Estimates, from a fitted model

# ML-estimated E_g [electron volts]; ML-estimated room-temperature thermal conductivity [W m⁻¹ K⁻¹]; ML-estimated bulk modulus [GPa]
CaSnAs0.2N1.8 2.1, 4.2, 100
Al4O4Se4Ti 1.1, 2.3, 48
B4GeTe7 1.1, 3.0, 33
LiNb3(TaO3)4 0.66, 3.4, 170
Sr3Bi0.53Nb0.53N0.97O0.05 0.58, 0.9, 51
Cd0.96Hg0.04S 2.3, 6.4, 60
CsLi0.4W1.6O6 [Fd-3m, No. 227] 3.7, 1.3, 61
BrO4Sb3 2.9, 1.5, 29
LaBiFe1.2Er0.8O6 1.9, 1.9, 130
Na0.9Li0.1PdNO [R3m] 1.4, 5.4, 64
BHoO2Se 3.4, 4.1, 53
Bi7K3Na4O14 2.5, 1.5, 34
Ga1.92Cu0.08Se2.8 2.0, 2.2, 44
BaNS2Ta 1.3, 1.7, 76
OAuI2.94Br0.06 0.80, 0.66, 19
Ba6Nd2EuSc2S13 2.0, 0.9, 57
CsSe4SiSm [P21, No. 4] 2.7, 0.70, 21
CdCs2Se8Ti3 0.9, 0.55, 24
Hg2I3S2Sb 2.1, 0.41, 18
Cd2InO6V 2.9, 3.0, 120
AgAlTe4Zn2 2.0, 1.8, 47
IO3Sm 3.3, 1.4, 90
H3C7IN3Cl2F2 2.9, 1.9, 10
Si0.85Ge0.15O2 7.5, 3.9, 46
BaHfSi2.9Ge0.1O9 6.7, 2.4, 120
InGa0.8Al0.2S3 2.9, 1.2, 41
CdO6Rb2Ti2 3.7, 1.6, 72
Cd3As1.6P0.4 0.12, 1.5, 58
HNSi 6.0, 21, 40
Eu2OI0.6Br1.4 2.1, 1.1, 34
K3Sc(AsS4)2 2.1, 1.1, 20
Li4.1Fe0.9TeO6 2.6, 2.9, 110